Estimates, from a fitted model

ML-estimated formation enthalpy [eV atom⁻¹]:
HfAl1.76Zn1.24: -0.44
PZn: -0.30
Li2Si: -0.25
ScF2: -3.69
LuSr2 (P63/mmc): 0.04
CoBO3: -1.95
CdH2: 0.17
Sc5H3: -0.53
SiBMo: -0.45
Hf8P3: -0.94
TmTbO3: -3.89
CeGa: -0.65
Li5Bi3: -0.49
Nb3Si3Os2: -0.61
CrSO5: -1.73
La3Fe3As5Ni2O10: -1.96
CNi2: 0.07
cubic MgAg2 (No. 227): -0.14
AgRhSe2: -0.35
Co3Pb: 0.16
EuCoI5: -0.91
GaI3Cl6: -0.67
ReLi4NO4: -1.81
monoclinic Ca3As2O8 (No. 12): -2.61